Output of a DFT surrogate:

Calculations on ordered Al0.5In0.5Se (space group C222, No. 21) (evaluated at temperature T = 300 K) with ML-r²SCAN+rVV10 yield a lattice thermal conductivity κl in the absence of isotopic disorder of 1.24 W m-1 K-1. Calculations on Sr7BAu3Se13 (space group P2_1, No. 4) with ML-r²SCAN+rVV10 yield a κL (avg., isotopically pure, 300 K, r2SCAN-BTE) of 0.60 W m-1 K-1. With ML-DFT (r2SCAN), we obtain for YMg2H7 (space group P2_1/c, No. 14) (evaluated at temperature T = 300 K) a lattice thermal conductivity κl in the absence of isotopic disorder of 5.2 W m-1 K-1. Calculations on InSi4P (space group C2, No. 5) (temperature: 300) with ML-DFT (r2SCAN) yield a κL (avg., isotopically pure, 300 K, r2SCAN-BTE) of 16.1 W m-1 K-1. With ML-DFT (r2SCAN), we obtain for ScAl2CON (space group R-3m) (at 300 K) a lattice thermal conductivity κl in the absence of isotopic disorder of 29.8 W m-1 K-1. Calculations on Na2ZnZrSe4 (space group Cm, No. 8) (evaluated at temperature T = 300 K) with ML-r²SCAN+rVV10 yield a lattice thermal conductivity κl in the absence of isotopic disorder of 1.21 W m-1 K-1. Calculations on Ni4Si2O7F2 (space group P2_1/c, No. 14) (evaluated at temperature T = 300 K) with ML-DFT (r2SCAN) yield a lattice thermal conductivity κl in the absence of isotopic disorder of 9.6 W m-1 K-1. Calculations on Ba3CrPu2O9 (space group P-3m1, No. 164) (evaluated at temperature T = 300 K) with ML-DFT (r2SCAN) yield a lattice thermal conductivity κl in the absence of isotopic disorder of 4.5 W m-1 K-1. With ML-DFT (r2SCAN), we obtain for Sr9Ca17ZnO27 (space group R3m, No. 160) a κL (avg., isotopically pure, 300 K, r2SCAN-BTE) of 4.5 W m-1 K-1. Calculations on MgZnSnTeSe3 (space group P-1, No. 2) (temperature: 300) with ML-DFT (r2SCAN) yield a κL (avg., isotopically pure, 300 K, r2SCAN-BTE) of 3.8 W m-1 K-1. With ML-r²SCAN+rVV10, we obtain for BaCd2As2 (space group Fm-3m, No. 225) (evaluated at temperature T = 300 K) a lattice thermal conductivity κl in the absence of isotopic disorder of 2.74 W m-1 K-1. Calculations on Cs2VAgSO3 (space group Fddd) (at 300 K) with ML-r²SCAN+rVV10 yield a lattice thermal conductivity κl in the absence of isotopic disorder of 0.63 W m-1 K-1. With ML-DFT (r2SCAN), we obtain for Tl3Mg2US6 (space group C2/m, No. 12) (evaluated at temperature T = 300 K) a lattice thermal conductivity κl in the absence of isotopic disorder of 1.11 W m-1 K-1. Calculations on HfTeS4 (space group P2/m, No. 10) (evaluated at temperature T = 300 K) with ML-r²SCAN+rVV10 yield a lattice thermal conductivity κl in the absence of isotopic disorder of 4.4 W m-1 K-1. With ML-r²SCAN+U, we obtain for Zn3(BO3)2 (space group Pnnm, No. 58) (evaluated at temperature T = 300 K) a lattice thermal conductivity κl in the absence of isotopic disorder of 3.7 W m-1 K-1. Calculations on CuSF4 (space group P4_2/m, No. 84) (evaluated at temperature T = 300 K) with ML-DFT (r2SCAN) yield a lattice thermal conductivity κl in the absence of isotopic disorder of 1.75 W m-1 K-1.